Provenance: each value below was estimated by a machine-learned model emulating the named method, and none was calculated or measured. Some random noise has been added.

ML-predicted r2SCAN puts the bulk-to-interface segregation energy for the Pt interstitial located at the Si(111)/NbPt2 (relaxed from COD 1523673) boundary (remark: an idealized interface) at -2.3 eV.
In the ML-predicted r2SCAN description of TiAl(101) on olivine-type BeAl2O4(101) with 4.4 atoms of Al per square nanometre trapped beneath the film (remark: not checked against measurements), the interfacial work of separation is 1.32 J/m².
Turning to Fe occupying one Si site in the first coordination shell of Fe substituting for Si in SiGe, ordered as zinc blende (the real alloy is random), the ML-predicted HSE06 pair dissociation energy (energy needed to split the neutral pair into isolated neutral defects) amounts to 0.43 eV.
If ML-predicted HSE06 is used for a defect pair in rhombohedral LaAlO3 with an interstitial W atom next to a vacancy on the O sublattice, the resulting neutral-state binding energy is about 2.9 eV.
If ML-predicted r2SCAN is used for the Nb_i defect at the Si(001) face beneath a layer of YIr (remark: an idealized interface), the resulting segregation energy (energy change on moving the dopant from inside the semiconductor to its most stable interface site) is -1.2 eV.
In the case of a complex of an added H atom on top of the layer and Cu on the W sublattice at nearest-neighbour separation in monolayer WS2, the pair stabilization energy (energy saved by combining two neutral defects into a neutral complex) from ML-predicted HSE06 is 2.3 eV.
